These calculated values have been blurred a little, so none is exact

Q: What does approximate DFT-HSE06 give for a nearest-neighbor Sn_In–V_In pair in cubic diindium trioxide (remark: the host may rearrange around Sn_In–v_In(+1))?
A: The transition level ε(2-/1+) measured from the VBM is 1.51 eV.

Task: estimate the approximate DFT-HSE06 result for a nearest-neighbor B_Si–F_O pair in alpha-quartz silicon(IV) oxide (remark: B_Si–F_O(-2) has rearranged away from the named sites).
Answer: transition level ε(2-/0) measured from the VBM 7.1 eV

Q: What does approximate DFT-HSE06 give for a nearest-neighbor Mg_Al–Zn_Al pair in alpha-aluminum(III) oxide?
A: The transition level ε(2-/1-) measured from the VBM is 1.57 eV.

Task: estimate the approximate DFT-HSE06 result for As on Si's site next to a vacancy of C in 4H-SiC [P63mc].
Answer: transition level ε(1-/0) measured from the VBM 2.49 eV

Task: estimate the approximate DFT-HSE06 result for a nearest-neighbor Sc_Hf–W_Hf pair in monoclinic hafnium zirconate [Pc, No. 7] (ordered alloy phase) (remark: some electrons of Sc_Hf–W_Hf(-4) may be the host's own).
Answer: transition level ε(4-/2-) measured from the VBM 5.28 eV

Task: estimate the approximate DFT-HSE06 result for a nearest-neighbor Ti_Al–Zn_Al pair in wurtzite aluminium nitride.
Answer: transition level ε(1-/0) measured from the VBM 4.16 eV

Q: What does approximate DFT-HSE06 give for a nearest-neighbor Nb_Zr–F_i pair in monoclinic zirconium(IV) oxide (remark: Nb_Zr–F_i can rearrange into a lower defect)?
A: The transition level ε(2-/1-) measured from the VBM is 4.35 eV.

Task: estimate the approximate DFT-HSE06 result for Sc on Ga's site next to a vacancy of N in wurtzite GaN [P63mc].
Answer: transition level ε(1-/0) measured from the VBM 3.51 eV

Q: What does approximate DFT-HSE06 give for S on O's site next to a vacancy of Hf in monoclinic HfO2 [P21/c] (remark: the host may rearrange around S_O–v_Hf(+4); S_O–v_Hf(0) can rearrange into a lower defect; S_O–v_Hf can rearrange into a lower defect)?
A: The transition level ε(0/4+) measured from the VBM is 2.25 eV.

Task: estimate the approximate DFT-HSE06 result for a nearest-neighbor Ga_As–Se_As pair in zincblende gallium monoarsenide [F-43m, No. 216].
Answer: transition level ε(1-/0) measured from the VBM 0.47 eV